ML-r²SCAN+U and HSE06 predicts that Mo4O5 (#63) has an optical dielectric constant of 9.7.

ML-r2SCAN predicts that Li2ZnSi2O6 (#43) has an E_form of -2.61 eV per atom.